Within ML-r2SCAN meta-GGA, a Ga3Zr gate on a-ZrO2, with 4.5 O/nm² at the interface (remark: a learned potential made the glass; this method failed a lab check) is found to have a Φm,eff of 4.06 eV.